Surrogate-model predictions for known or invented materials (not first-principles results)

ML-r²SCAN+rVV10 predicts that Cmc21 Bi2GeO5(100) on Pnma YScO3(100) (remark: this method failed a lab check) has an interface separation energy of 2.20 J/m².

ML-r²SCAN+rVV10 predicts that a neutral vacancy on the S sublattice (VS) in NbS4Tl (C2/c) (S-rich) has a formation enthalpy of 0.78 eV.

ML-r²SCAN, quasi-harmonic to first order gives ordered Ba0.5Ca1.5ErZnPt2 (P3m1) an α_V/3 at 300 K (r2SCAN) of 13.9 ×10⁻⁶ K⁻¹.

ML-r²SCAN+rVV10 gives the tungsten(110)–zinc gallate (001) (spinel type) interface (remark: this method failed a lab check) a work of interfacial separation per unit area of 1.68 J/m².

ML-r²SCAN, from the Fermi surface gives IrSr2Zn (Amm2) an average plasma frequency of 3.32 eV.

ML-DFT (r2SCAN) predicts that AlCaFeSi2 (I-4m2) has a K_0 of 85 GPa.

ML-r²SCAN with hybrid band edges gives amorphous P0.8Ta0.2O2.5 on Si (remark: a learned potential made the glass; this method failed a lab check) an electron injection barrier of 2.59 eV.

ML-DFT (r2SCAN) gives the (001) surface of Ca3Al3N5 (C2/c) an E_vac − E_VBM of 3.48 eV.